Rough figures, taken from calculations and perturbed at random

| formula | system | method | 3D migration energy barrier E_m [eV] |
|---|---|---|---|
| 3C-SiC | N(i) diffusion, net charge 0, unpaired electrons: 1 | approximate DFT (r2SCAN) | 2.57 |